* YB2C (R-3m, no. 166): ML-DFT-r2SCAN lowest free-carrier plasma energy 3.3 eV
* CrSi2N2 (I4/mmm, no. 139): ML-DFT-r2SCAN lowest free-carrier plasma energy 0.9 eV
* Nd2Pd3AgHf4 (P-4m2, no. 115): ML-DFT-r2SCAN lowest free-carrier plasma energy 2.4 eV
* N2Nb3Ir (P2/m, no. 10): ML-DFT-r2SCAN lowest free-carrier plasma energy 3.2 eV
* Ge2CoS (Cmcm, no. 63): ML-DFT-r2SCAN lowest free-carrier plasma energy 1.8 eV
* Zn7AlBi2As2 (I4/mmm): ML-DFT-r2SCAN lowest free-carrier plasma energy 2.0 eV
* Y9Hf5GaSe8S12 (C2/m, no. 12): ML-DFT-r2SCAN lowest free-carrier plasma energy 1.0 eV
* Sc8Ni2Ir (C2/m, no. 12): ML-DFT-r2SCAN lowest free-carrier plasma energy 1.5 eV
* Ca3Pt2Al4 (C2/c, no. 15): ML-DFT-r2SCAN lowest free-carrier plasma energy 2.4 eV
* Y3Cu3Ni2HgPd2 (P4/mbm, no. 127): ML-DFT-r2SCAN lowest free-carrier plasma energy 3.4 eV
* Ag8Ga (I4/mmm, no. 139): ML-DFT-r2SCAN lowest free-carrier plasma energy 7.1 eV
* SrLaPd4Si4 (P4/mmm, no. 123): ML-DFT-r2SCAN lowest free-carrier plasma energy 4.2 eV
* SnAl12 (I4/mmm): ML-DFT-r2SCAN lowest free-carrier plasma energy 7.8 eV
* Pd2AuAl4Si3 (P-4m2, no. 115): ML-DFT-r2SCAN lowest free-carrier plasma energy 3.8 eV
* CoPtTe4 (P2/m, no. 10): ML-r²SCAN+rVV10 lowest free-carrier plasma energy 3.0 eV
* Ti4ZnRh2 (Cmcm, no. 63): ML-DFT-r2SCAN lowest free-carrier plasma energy 1.9 eV